Estimates, from a fitted model

For each compound: ML-estimated formation enthalpy [eV per atom]; ML-estimated Debye temperature [K]; ML-estimated melting point [K]; ML-estimated thermal conductivity λ [W/(m K)]
LiSnNO (P21/m) = -1.16, 466, 1526, 9
Pt5Sn3 = -0.56, 234, 1458, 17
BaCl2O6 = -0.89, 234, 619, 1.6
Cs6Re3BiBr21 = -1.21, 112, 838, 0.37
Pr2SeS2 = -2.42, 273, 1887, 2.0
Cs6Mg5H16 = -0.35, 257, 761, 2.3
Rb4Zn3H10 = -0.27, 227, 586, 1.5
Sb2PdSe6 = -0.23, 179, 853, 2.4
As7Cu2 = -0.03, 284, 834, 4.1
GdCo = -0.17, 233, 1307, 13
Cu8SnS6 = -0.31, 269, 1231, 1.0
Na6As4S9 = -0.78, 242, 692, 1.2
K2Te2O7 = -1.48, 367, 1189, 2.8
Ru5Si = -0.16, 415, 1978, 16
Cu3Sb2 (P-3m1) = -0.04, 263, 922, 34
Br6PdTl4 = -0.77, 106, 593, 0.36
CaGaSiO4F = -3.15, 578, 1766, 4.1
Mg3Zn4 = -0.11, 352, 814, 49
CaHoCl5 = -2.62, 210, 933, 1.2
Gd2NiO4 = -3.02, 378, 2153, 3.0
NaAs = -0.40, 242, 859, 1.4
PrTiClO3 (C2/m) = -3.37, 384, 1752, 2.2
Bi2Se2.2Te0.8 = -0.26, 176, 945, 1.0
cadmium nitride = 0.25, 279, 1177, 6.5